| formula | symmetry | theory | remark | result |
|---|---|---|---|---|
| orthorhombic Li3AlCrO5 | Pna2_1, no. 33 | ML-HSE | - | ε∞ 3.05 |
| amorphous ZrAlSiON (21.4 at.% Zr, 11.1 at.% Al, 5.7 at.% Si, 43.2 at.% O and 18.5 at.% N) | - | ML-r²SCAN+rVV10 | a learned potential made the glass | ΔE_form -2.80 eV per atom |